Values estimated by a neural network (not calculations).

RbScTe2 (I-42d)
functional: ML-HSE06
predicted E_gap: 2.73 eV

Tl2ZrTa2WO11 (C2/c)
functional: ML-HSE06
predicted E_gap: 2.95 eV

Mg2Cd4Se3SBr4 (P2_1/c)
functional: ML-HSE06
predicted E_gap: 2.73 eV

K2ZrTeO6 (Fm-3m)
functional: ML-HSE06
predicted E_gap: 4.31 eV

CuCN2 (P-3m1)
functional: ML-HSE06
predicted E_gap: 1.97 eV

Hf2TaVGe2 (Immm)
functional: ML-HSE06
predicted E_gap: 0.00 eV

Lu15InO16Se8 (Cm)
functional: ML-GW (G0W0@r2SCAN)
predicted E_gap: 2.94 eV

Na2CrH5 (P2_1)
functional: ML-HSE06
predicted E_gap: 4.05 eV

Ni8Ga16OTe15Se16 (P1)
functional: ML-HSEsol
predicted E_gap: 1.07 eV

MgZn7O8 (P3m1)
functional: ML-HSE06
predicted E_gap: 2.80 eV

RbCuGaAs2 (Pnma)
functional: ML-HSE06+D3
predicted E_gap: 0.00 eV

ZnSbF5 (Cc)
functional: ML-HSE06
predicted E_gap: 5.70 eV

Cu2BeP2 (P-3m1)
functional: ML-HSE06
predicted E_gap: 0.00 eV

RbLiCa2O3 (P2_1/c)
functional: ML-HSE06
predicted E_gap: 4.78 eV

Si9SnGe4 (C2)
functional: ML-HSE06 with spin-orbit coupling
predicted E_gap: 0.84 eV

Sm2As4O9 (P-1)
functional: ML-HSE06
remark: 4f levels left out
predicted E_gap: 4.57 eV